Surrogate-model predictions

ML-estimated HSE06 predicts that Ba on Ga's site next to Sn on Ga's site in alpha-GaN has a complex binding energy, Ba_Ga(+1) + Sn_Ga(+1) → Ba_Ga–Sn_Ga(+2) of -0.24 eV.
ML-HSE06 gives C on O's site next to Na on In's site in cubic In2O3 a binding energy (positive if they attract) (C_O(+4) + Na_In(-2) → C_O–Na_In(+2)) of 3.82 eV.
ML-HSE06 predicts that Cl on the O sublattice as a nearest neighbour of Al occupying one Cu site in cuprite Cu2O has a binding energy (positive if they attract) (Al_Cu(0) + Cl_O(+1) → Al_Cu–Cl_O(+1)) of 0.8 eV.
estimated HSE06 gives a single Be interstitial directly beside the Ag-on-Zn substitution in wurtzite ZnO a binding energy for all-neutral constituents of 3.1 eV.
estimated HSE06 predicts that the C_Hf substitutional defect and F at an interstitial site on neighbouring sites in monoclinic HfO2 has a fixed-charge binding energy for C_Hf(-2) + F_i(-1) → C_Hf–F_i(-3) of 0.51 eV.
surrogate HSE06 predicts that interstitial Cl as a nearest neighbour of an empty Y lattice site in bixbyite Y2O3 has a charge-conserving binding energy for v_Y(0) + Cl_i(0) → v_Y–Cl_i(0) of 2.98 eV.
surrogate HSE06 predicts that a nearest-neighbor pair of a N atom occupying an As site and a Cl_As substitution in zinc-blende GaAs has a binding energy (positive if they attract) (Cl_As(0) + N_As(0) → Cl_As–N_As(0)) of 0.38 eV.
ML-HSE06 predicts that P on the Zr sublattice in the first coordination shell of Si substituting for Hf in Hf0.5Zr0.5O2 in hafnia's polar orthorhombic form, with Hf and Zr in alternate (001) planes has an energy lowering upon pairing, P_Zr(-1) + Si_Hf(0) → P_Zr–Si_Hf(-1) of 0.81 eV.
surrogate hybrid DFT (HSE06) predicts that F substituting for O adjacent to a vanadium interstitial in B1 MgO has an association energy for F_O^• + vanadium_i^••• → (F_O-vanadium_i)^•••• (positive = bound) of -1.3 eV.
surrogate HSE06 gives an Y_Ti substitution beside Ge in place of one Ti atom in anatase TiO2 (space group I41/amd) a binding energy at E_F = the conduction band's bottom of 0.04 eV.
estimated HSE06 gives Br at a site normally held by O immediately neighbouring one F atom in place of a host O atom in theta-Al2O3 a binding energy in the neutral charge state of 2.18 eV.
surrogate HSE06 gives Se on P's site next to interstitial Ni in zinc-blende GaP (space group F-43m) a neutral-state association energy of 0.04 eV.